README: all listed values are machine-learned estimates of what the stated method would give and should not be cited as calculations or measurements. Some random noise has been added.

Density functional theory with estimated HSE06 puts the interstitial trapping energy for the Cr interstitial held at a cluster of one Zn substituted next to a vacancy in Ge (remark: all defects neutral) at 3.4 eV.
The estimated HSE06 value of the association energy (energy released on pairing, with all species neutral) for Y occupying one Si site immediately neighbouring one P atom in place of a host Si atom in SiGe is about 1.74 eV.
Going by estimated HSE06, the total association energy (energy released when the vacancy and all dopants come together, all species neutral) for the BS3V cluster in silicon should be 9.0 eV.
Q: What is the estimated HSE06 neutral-pair binding energy for a substitutional W atom immediately neighbouring Zr at a site normally held by Ge in germanium? A: 1.4 eV.
Note that the estimated HSE06 pair dissociation energy (energy needed to split the neutral pair into isolated neutral defects) for the Cr_i defect as a nearest neighbour of Br at a site normally held by Ge in SiGe is about 1.6 eV.
Our estimated HSE06 estimate of the incremental interstitial binding energy for one Mo atom in an interstitial position trapped by a single As4V defect in Ge (remark: all defects neutral) is 1.90 eV.
In this work, the pair binding energy (neutral charge states, negative if unbound) for a pair of adjacent defects in SiGe, ordered as zinc blende (the real alloy is random) comprising substitutional Fe on the Si site and Sn at a site normally held by Si at the estimated HSE06 level is 0.3 eV.
In estimated HSE06, the cluster binding energy (isolated neutral vacancy and dopants minus the neutral cluster) associated with a cluster of three In and one Mg substituted next to a vacancy in silicon is 6.9 eV.
For reference, the estimated HSE06 binding energy of the added interstitial for the vanadium interstitial added to a monovacancy with two Sn substituted in its first shell in Si (Fd-3m) (remark: all defects neutral) is 2.2 eV.
In the estimated HSE06 description of a defect pair in Ge with the La_Ge substitutional defect next to substitutional Sr, the neutral-pair binding energy (positive when the pair is more stable than its separate neutral parts) is 1.65 eV.
